Estimated by a model fitted to DFT

With surrogate r²SCAN+rVV10, we obtain for I-42d MgSiAs2(110) on Pnma LaAsTe(001) a work of separation of 0.72 J/m².
Calculations on a Ca(110)/Mo2N(001) stack with surrogate r²SCAN+rVV10 yield a work of separation of 1.83 J/m².
With surrogate r²SCAN+rVV10, we obtain for P6/mmm YB2(10-10) on P6322 Ni3N(11-21) a work of separation of 4.78 J/m².
With surrogate r²SCAN+rVV10, we obtain for a Ru2Si(010)/WB2(0001) stack a work of separation of 5.74 J/m².
Calculations on a Mo2C(101)/MgB2(10-10) stack with surrogate r²SCAN+rVV10 yield a work of separation of 5.95 J/m².
Calculations on a TaO2(100)/Co2Si(101) stack with surrogate r²SCAN+rVV10 yield a work of separation of 2.06 J/m².
With surrogate r²SCAN+rVV10, we obtain for a Ti2GaN(10-11)/Al(100) stack a work of separation of 2.46 J/m².
Calculations on Cmcm Fe3Al2Si4(010) on Fm-3m Co2MnAl(110) with surrogate r²SCAN+rVV10 yield a work of separation of 3.43 J/m².